Estimates for ideal, clean interfaces

| formula | method | work of separation W_sep [J/m^2] |
|---|---|---|
| MoC(11-20) deposited on Ta5B6(010) | ML-predicted r2SCAN+rVV10 | 4.8 |